crystal; symmetry; functional; result
MgTa2O6; Pbcn; ML-HSE06, on the structure from r2SCAN+U; optical permittivity ε_opt 4.1
In2CsF9; P-3m1; ML-hybrid DFT (HSE06); optical permittivity ε_opt 2.1
La2HPO2; Cm; ML-DFT (r2SCAN); optical permittivity ε_opt 6.5
monoclinic Mn₃YLiO₈; Cm, #8; ML-hybrid DFT (HSE06); optical permittivity ε_opt 5.2
monoclinic MgAg₂SiS₄; Pc, #7; ML-hybrid DFT (HSE06); optical permittivity ε_opt 4.9
triclinic WMgCaSrO₆; P1̄, #2; ML-HSE06, on the structure from r2SCAN+U; electronic contribution to the relative permittivity at the HSE06 level 3.9
tetragonal Zn₁₂Be₃Se₁₀O₅; I4̄m2, #119; ML-DFT (r2SCAN); optical permittivity ε_opt 5.8
triclinic Ca₂Ag₂Si₅O₁₃; P1, #1; ML-DFT (r2SCAN); high-frequency dielectric constant ε∞ (r2SCAN) 2.8